# Approximate values from a learned model for real and hypothetical materials (not first-principles results)

Ca₂Cu₄MgO₈Zn (space group P1̄)
functional: ML-r²SCAN
shear modulus: 61 GPa

junction between barium stannate and Sr₀.₅Pb₀.₅TiO₃, (001) orientation, at the in-plane lattice constant of KTaO₃
functional: an ML model of a dielectric-dependent hybrid+SOC
remark: this method failed a lab check
hole barrier from the first layer into the second: -1.6 eV

melt-quenched amorphous La₁₆.₉Si₁₃.₃Y₅.₆Ti₄.₄O₄₁.₃N₁₈.₅
functional: ML-HSE06
remark: a learned potential made the glass
estimated gap with tail states: 3.7 eV

CuSbOTe (space group Pbcm)
functional: ML-r2SCAN, quasi-harmonic to first order
mean linear thermal expansion at 300 K by r2SCAN: 19 10⁻⁶/K

Ga₂MgSe₁₃Sn₄Zn₄ (space group I4̄2m)
functional: ML-r2SCAN+rVV10
plasma frequency: 1.3 eV

BiGaO₃ (space group P4mm)
functional: ML-r²SCAN
energy of formation: -1.7 eV per atom

STe₄Zn₅ (space group P3m1)
functional: ML-r²SCAN
electronic permittivity: 7.2

melt-quenched amorphous Si-S-As (26 at.% S and 16 at.% As, balance Si)
functional: ML-r2SCAN+rVV10
remark: a learned potential made the glass
formation energy: -0.1 eV/atom

Cl₆GdNaTl₂ (space group I4/m)
functional: ML-HSE06
estimated band gap: 5.3 eV

AlLiSb₂Zn (space group P4̄m2)
functional: ML-HSEsol
remark: without LO-TO splitting
top optical phonon: 359 cm⁻¹

a-SiO₂–largely disordered Zn₃Nb interface
functional: ML-r²SCAN
remark: a learned potential made the glass; this method failed a lab check
effective work function: 4.0 eV

rhombohedral sodium yttrium sulfide (101̄4)/orthorhombic InGaN₂(100) [wurtzite (11-20)] heterojunction
functional: ML-r2SCAN+rVV10 with HSE06 band edges
valence offset (film less substrate): -0.8 eV